ML estimates for possibly hypothetical materials (not simulated directly)

[ML-r²SCAN with HSE06's shift] melt-quenched amorphous 84TiO2-10PbO-6SiO2 (mol%) (remark: a learned potential made the glass; this method failed a lab check): predicted optical band gap Eg from the Tauc plot = 3.88 eV
[ML-r²SCAN with HSE06's shift] amorphous Si44Se56 (remark: a learned potential made the glass; this method failed a lab check): predicted optical band gap Eg from the Tauc plot = 2.22 eV
[ML-r²SCAN with HSE06's shift] amorphous Sn66Ge25Sb9 oxide (remark: a learned potential made the glass; this method failed a lab check): predicted optical band gap Eg from the Tauc plot = 2.49 eV
[ML-r²SCAN with HSE06's shift] amorphous Ge71Al13Mg11Ni5 oxynitride with 46% N (remark: a learned potential made the glass; this method failed a lab check): predicted optical band gap Eg from the Tauc plot = 3.43 eV
[ML-r²SCAN with HSE06's shift] melt-quenched amorphous 46.8Ta2O5-41.3TiO2-11.9Bi2O3 (mol%) (remark: a learned potential made the glass; this method failed a lab check): predicted optical band gap Eg from the Tauc plot = 4.20 eV
[ML-r²SCAN with HSE06's shift] melt-quenched amorphous 76.2SnO2-18ZnO-5.8Al2O3 (mol%) (remark: a learned potential made the glass; this method failed a lab check): predicted optical band gap Eg from the Tauc plot = 2.34 eV
[ML-r²SCAN with HSE06's shift] melt-quenched amorphous 83.7SiO2-8.1B2O3-8.1Al2O3 (mol%) (remark: a learned potential made the glass; this method failed a lab check): predicted optical band gap Eg from the Tauc plot = 7.42 eV
[ML-r²SCAN with HSE06's shift] melt-quenched amorphous B0.65P0.27Al0.08O1.4N0.247 (remark: a learned potential made the glass; this method failed a lab check): predicted optical band gap Eg from the Tauc plot = 6.05 eV
[ML-r²SCAN with HSE06's shift] amorphous Mn38Si36Zr26 oxide (remark: a learned potential made the glass; this method failed a lab check): predicted optical band gap Eg from the Tauc plot = 4.08 eV
[ML-r²SCAN with HSE06's shift] amorphous Ag8Se53Te39 (remark: a learned potential made the glass; this method failed a lab check): predicted optical band gap Eg from the Tauc plot = 0.57 eV
[ML-r²SCAN with HSE06's shift] amorphous Hf41Ti33La26 oxide (remark: a learned potential made the glass; this method failed a lab check): predicted optical band gap Eg from the Tauc plot = 4.46 eV
[ML-r²SCAN with HSE06's shift] melt-quenched amorphous 47.1La2O3-52.9PbO (mol%) (remark: a learned potential made the glass; this method failed a lab check): predicted optical band gap Eg from the Tauc plot = 2.85 eV
[ML-r²SCAN with HSE06's shift] melt-quenched amorphous 59.1SiO2-25.8Al2O3-15.1SrO (mol%) (remark: a learned potential made the glass; this method failed a lab check): predicted optical band gap Eg from the Tauc plot = 6.35 eV
[ML-r²SCAN with HSE06's shift] melt-quenched amorphous Mg17Te55Ag28 (remark: a learned potential made the glass; this method failed a lab check): predicted optical band gap Eg from the Tauc plot = 0.90 eV
[ML-r²SCAN with HSE06's shift] melt-quenched amorphous 59La2O3-28B2O3-10Al2O3-3Na2O (mol%) (remark: a learned potential made the glass; this method failed a lab check): predicted optical band gap Eg from the Tauc plot = 5.60 eV
[ML-r²SCAN with HSE06's shift] melt-quenched amorphous Hf0.92Zr0.08O0.8N0.8 (remark: a learned potential made the glass; this method failed a lab check): predicted optical band gap Eg from the Tauc plot = 3.17 eV
[ML-r²SCAN with HSE06's shift] melt-quenched amorphous Mg0.51Si0.3B0.19O1.177N0.145 (remark: a learned potential made the glass; this method failed a lab check): predicted optical band gap Eg from the Tauc plot = 5.53 eV
[ML-r²SCAN with HSE06's shift] melt-quenched amorphous 50TiO2-50SiO2 (mol%) (remark: a learned potential made the glass; this method failed a lab check): predicted optical band gap Eg from the Tauc plot = 4.51 eV
[ML-r²SCAN with HSE06's shift] amorphous Si52Te32Se16 (remark: a learned potential made the glass; this method failed a lab check): predicted optical band gap Eg from the Tauc plot = 1.35 eV
[ML-r²SCAN with HSE06's shift] melt-quenched amorphous Ti0.63Lu0.37O0.709N0.738 (remark: a learned potential made the glass; this method failed a lab check): predicted optical band gap Eg from the Tauc plot = 3.04 eV
[ML-r²SCAN with HSE06's shift] amorphous Nb47La28Zr25 oxide (remark: a learned potential made the glass; this method failed a lab check): predicted optical band gap Eg from the Tauc plot = 4.49 eV
[ML-r²SCAN with HSE06's shift] melt-quenched amorphous Ge7Se51Te42 (remark: a learned potential made the glass; this method failed a lab check): predicted optical band gap Eg from the Tauc plot = 0.84 eV
[ML-r²SCAN with HSE06's shift] melt-quenched amorphous 75.9ZrO2-14.9Bi2O3-5.7GeO2-3.4TeO2 (mol%) (remark: a learned potential made the glass; this method failed a lab check): predicted optical band gap Eg from the Tauc plot = 4.02 eV
[ML-r²SCAN with HSE06's shift] melt-quenched amorphous Ge31Sb10Se59 (remark: a learned potential made the glass; this method failed a lab check): predicted optical band gap Eg from the Tauc plot = 1.33 eV